Estimates, from a fitted model

Columns: ML-estimated fundamental band gap [electron-volts]; ML-estimated thermal conductivity [W/(m K)]; ML-estimated formation enthalpy [eV/atom]; ML-estimated bulk modulus [gigapascals]
CsTbBaTe3: 2.18 0.86 -1.71 23.1
KCe2Br7: 3.56 0.67 -2.24 21.2
Cs4Ca3P2PtO11: 3.00 1.24 -2.57 55
LiP5PbO9: 4.48 1.75 -2.13 39.4
In4As3S10: 2.10 1.02 -0.45 29.0
In2SiS0.25Te2.75: 0.80 0.52 -0.30 22.9
Hf8N10: 1.78 5.3 -1.81 231
Ba2YGa0.25In0.75Te5: 1.27 0.61 -1.46 32.2
Re3S4O: 1.23 5.5 -0.69 76
PbTe0.5Se0.35S0.1455O0.0045: 0.32 0.96 -0.42 45.5
As0.59Al0.41: 1.36 5.7 -0.46 64
Y2Si1.75Ti0.25O7: 4.42 4.49 -3.59 153
TbMn3Al4O12: 3.47 4.56 -3.03 233
Cs3GaS3: 3.57 0.63 -1.37 17.8
InAu2S4Cl: 1.62 1.29 -0.33 30.9
Sr3As2 (No. 12): 1.19 1.52 -1.24 39.2
Cd0.2Hg0.8BrCl (No. 36): 3.47 0.358 -0.78 16.0
Na2MnV6Te4O26: 2.10 1.54 -1.97 56
V0.25P0.75O1.01: 1.59 6.4 -1.86 41.6
Ga2NiTe4: 0.56 2.43 -0.40 33.9
CsTiPO5: 3.30 2.01 -2.86 80
RbSiSe4: 2.18 0.85 -0.74 15.8
BaLi4B2O6: 6.37 2.13 -2.68 58
BaNb2V2O11: 2.09 2.17 -2.80 63
In0.8Ga0.4Sb0.2P0.6: 0.70 2.02 -0.23 58
Ba6La2Ti4O17: 3.94 1.44 -3.44 96
Ag3SBr0.3I0.7: 1.01 0.224 -0.20 44.1
Mo0.95W0.05Se2: 1.47 27.6 -0.79 46.2
LiCdGaS3: 3.45 3.19 -1.06 51
Cs4Pb0.25Cd0.75I6: 3.72 0.331 -1.50 9.7
KFeW2S8 (No. 13): 1.37 2.21 -0.67 24.2
Ba4Al4Si3H8: 1.15 2.45 -0.45 40.1